(301) GaSbSe$_{2}$ surface in Pnma, #62 | ML-r2SCAN meta-GGA | ΔE_CO* (r2SCAN) -0.28 eV
In0.9375Al0.0625As0.875Sb0.125/GaSb on InP0.5625Sb0.4375(110) | ML-HSE06 with spin–orbit coupling (remark: this method failed a lab check) | hole barrier from In$_{0.9375}$Al$_{0.0625}$As$_{0.875}$Sb$_{0.125}$ into GaSb -0.50 eV